Machine-learning estimates, not calculations

{"compound": "wurtzite GaN", "space_group": "P63mc", "system": "Br on N's site next to a vacancy of Ga", "method": "ML-HSE06", "remark": "shallow levels aren't counted", "transition level ε(2+/1+) measured from the VBM [eV]": 0.51}
{"compound": "hafnia", "space_group": "Pca2_1", "system": "nickel-calcium pair (Ni_i–Ca_Hf)", "method": "surrogate HSE06", "remark": "shallow levels aren't counted", "transition level ε(1−/2−) measured from the VBM [eV]": 3.66}
{"compound": "antiferrodistortive STO", "system": "sodium-hafnium pair (Na_i–Hf_Sr)", "method": "ML-HSE06", "remark": "shallow levels aren't counted", "transition level ε(2+/1+) measured from the VBM [eV]": 3.31}
{"compound": "cubic diamond (carbon)", "system": "fluorine-germanium pair (F_i–Ge_C)", "method": "ML-estimated HSE06", "remark": "shallow levels aren't counted", "transition level ε(0/1−) measured from the VBM [eV]": 0.68}
{"compound": "h-BN", "space_group": "P63/mmc", "system": "Ca on B's site next to interstitial F", "method": "ML-estimated HSE06", "remark": "shallow levels aren't counted", "transition level ε(1+/0) measured from the VBM [eV]": 0.62}
{"compound": "beta-Ga2O3", "space_group": "C2/m", "system": "Nb on Ga's site next to interstitial Li", "method": "estimated HSE06", "remark": "shallow levels aren't counted", "transition level ε(2+/1+) measured from the VBM [eV]": 3.15}
{"compound": "α-aluminum oxide", "system": "iron-vacancy pair (Fe_i–V_O)", "method": "ML-predicted HSE06", "remark": "shallow levels aren't counted", "transition level ε(5+/4+) measured from the VBM [eV]": 0.76}
{"compound": "gallium(III) arsenide", "system": "tin-hafnium pair (Sn_Ga–Hf_Ga)", "method": "ML-estimated HSE06", "remark": "shallow levels aren't counted", "transition level ε(2+/0) measured from the VBM [eV]": 1.34}
{"compound": "diamond cubic Si", "space_group": "Fd-3m", "system": "Cd on Si's site next to interstitial Cu", "method": "ML-HSE06", "remark": "shallow levels aren't counted", "transition level ε(1+/0) measured from the VBM [eV]": 0.21}
{"compound": "low quartz (silicon dioxide)", "system": "lithium-fluorine pair (Li_i–F_i)", "method": "surrogate HSE06", "remark": "shallow levels aren't counted", "transition level ε(0/2−) measured from the VBM [eV]": 7.61}
{"compound": "4H-silicon carbide", "system": "chromium-nitrogen pair (Cr_i–N_C)", "method": "ML-predicted HSE06", "remark": "shallow levels aren't counted", "transition level ε(3+/2+) measured from the VBM [eV]": 0.36}
{"compound": "hafnon (hafnium orthosilicate)", "system": "hydrogen-lutetium pair (H_i–Lu_Hf)", "method": "surrogate HSE06", "remark": "shallow levels aren't counted", "transition level ε(0/2−) measured from the VBM [eV]": 5.15}
{"compound": "β-Si3N4", "space_group": "P63/m", "system": "Li on Si's site next to Mg on Si's site", "method": "estimated HSE06", "remark": "shallow levels aren't counted", "transition level ε(3−/4−) measured from the VBM [eV]": 2.92}
{"compound": "germanium", "system": "manganese-nitrogen pair (Mn_i–N_Ge)", "method": "surrogate HSE06", "remark": "shallow levels aren't counted", "transition level ε(1+/0) measured from the VBM [eV]": 0.27}
{"compound": "C-type scandia", "system": "vacancy-magnesium pair (V_O–Mg_Sc)", "method": "ML-HSE06", "remark": "shallow levels aren't counted", "transition level ε(0/1−) measured from the VBM [eV]": 4.67}
{"compound": "zinc-blende ZnSe", "space_group": "F-43m", "system": "Mg on Zn's site next to interstitial Ni", "method": "estimated HSE06", "remark": "shallow levels aren't counted", "transition level ε(1+/0) measured from the VBM [eV]": 1.01}